Learned estimates of DFT results for real and hypothetical materials (not simulated directly).

Within ML-r²SCAN + spin-orbit coupling, Dy1 Sc3 Te6 (P2₁/c) is found to have a spin splitting ΔCB of 0.0 meV.

Within ML-r²SCAN + spin-orbit coupling, Be2 Cu1 Fr3 H12 Mg1 Na2 (P1̄) is found to have a spin splitting ΔCB of 0.0 meV.

Within ML-r²SCAN + spin-orbit coupling, C1 Ca1 S3 (P2₁/c) is found to have a spin splitting ΔCB of 0.0 meV.

Within ML-r²SCAN + spin-orbit coupling, B2 Ca1 Cl8 (I4̄2d) is found to have a spin splitting ΔCB of 0.0 meV.